Approximate values from a learned model for possibly hypothetical materials

Task: estimate the ML-r2SCAN+rVV10 result for tin(100) bonded to O-terminated PdCoO₂(0001) (remark: this method failed a lab check).
Answer: ideal work of separation (W_sep) 2.32 J/m2

Q: What does ML-HSE06 + SOC give for the Al₀.₅In₀.₅Sb/In₀.₁₂₅Al₀.₁₂₅Ga₀.₇₅Sb interface, strained to InP (001) (remark: this method failed a lab check)?
A: The valence band offset of In₀.₅Al₀.₅Sb with respect to In₀.₁₂₅Al₀.₁₂₅Ga₀.₇₅Sb is -0.06 eV.

Q: What does ML-r2SCAN give for LiTa₃Fe₄ (R-3m)?
A: The bulk modulus K is 185 GPa.

Task: estimate the ML-r2SCAN result for amorphous calcium-titanium-lanthanum (77 at.% Ca, 16 at.% Ti and 7 at.% La) (remark: a learned potential made the glass; the modulus is about 15% above a fully relaxed glass's).
Answer: Young's modulus (Y) 19.3 GPa

Task: estimate the ML-RPBE result for Hf₂Zr₆TcSb₉ (010) (P222).
Answer: C adsorption energy (RPBE) 2.12 eV

Task: estimate the ML-r2SCAN with HSE06's shift result for amorphous Bi-Ba-O (cation ratio Bi:Ba = 53:47) (remark: a learned potential made the glass; this method failed a lab check).
Answer: predicted optical band gap Eg from the Tauc plot 3.09 eV

Q: What does ML-HSE06 give for Sr₂PdNiO₅ (P4/mmm)?
A: The predicted electronic band gap is 0.00 eV.

Task: estimate the ML model of a dielectric-dependent hybrid + SOC result for the BiLu₀.₂₅In₀.₇₅O₃/Na₀.₅K₀.₅SbO₃ interface, strained to Ba₀.₅Ca₀.₅TiO₃ (001) (remark: this method failed a lab check).
Answer: valence band offset of BiIn₀.₇₅Lu₀.₂₅O₃ with respect to K₀.₅Na₀.₅SbO₃ 1.61 eV

Q: What does ML-r2SCAN+rVV10 give for the tantalum diselenide–monolayer zirconium triselenide interface?
A: The unrelaxed separation energy per unit area is 0.30 J/m2.

Task: estimate the ML-r2SCAN+rVV10 with HSE06 band edges result for Pm-3m PrCd(100) on Fm-3m K2Te(111) (remark: this method failed a lab check; 4f levels left out).
Answer: n-SBH -0.02 eV

Task: estimate the ML-r2SCAN result for La₆Cu₃Ag₃Pt₂Au₁₀ (Immm).
Answer: G 26.2 GPa

Q: What does ML-r2SCAN+rVV10 give for RbPb₂Sn₂ (116) (I4/mmm)?
A: The surface energy γ is 0.44 J/m2.